Learned estimates of DFT results for materials that may not exist (not first-principles results)

Crystal & Method & Remark & ΔEf [eV per atom] \\
\hline
Te0.79Si0.11Ga0.1 glass & ML-r2SCAN+D3 & a learned potential made the glass & -0.02 \\
silicon tantalum oxynitride glass (Si0.78Ta0.22O1.077N0.689) & ML-r2SCAN meta-GGA & a learned potential made the glass & -2.07 \\
a-Te42Se41Sb17 & ML-r2SCAN+D3 & a learned potential made the glass & 0.00 \\
Te0.34Ge0.32S0.2Sb0.14 glass & ML-r2SCAN+D3 & a learned potential made the glass & -0.04 \\
amorphous Sb60Sr40 oxynitride with 14% N & ML-r2SCAN meta-GGA & a learned potential made the glass & -2.03 \\
Si0.53Ta0.34Al0.13O2.1 glass & ML-r2SCAN meta-GGA & a learned potential made the glass & -2.94 \\
Se0.65Ge0.29Si0.06 glass & ML-r2SCAN+D3 & a learned potential made the glass & -0.22 \\
Mg0.61Al0.26Ta0.08Ge0.05O1.3 glass & ML-r2SCAN meta-GGA & a learned potential made the glass & -2.89 \\